compound, method, remark, Young's modulus [GPa]
amorphous Si51Ti29Mg20 oxide, ML-r²SCAN+rVV10, a learned potential made the glass, 84
amorphous C67H33 at 2.335 g/cm³, ML-r²SCAN+rVV10, a learned potential made the glass, 312
W0.73Sr0.13Al0.07Zn0.07O2.5 glass, ML-r²SCAN+rVV10, a learned potential made the glass, 38.3
amorphous In52Bi48 oxide, ML-r²SCAN+rVV10, a learned potential made the glass, 62
Te0.47Sb0.31Ge0.22 glass, ML-r²SCAN+rVV10, a learned potential made the glass, 25.3
"lanthanum gallium oxynitride glass (Ga/(La+Ga) = 0.49, N/(N+O) = 0.65)", ML-r²SCAN+rVV10, a learned potential made the glass, 85
non-crystalline Co0.76P0.13Ta0.11, ML-DFT-r2SCAN, a learned potential made the glass; the modulus is about 15% above a fully relaxed glass's, 170
amorphous Si93B7 oxynitride with 50% N, ML-r²SCAN+rVV10, a learned potential made the glass, 155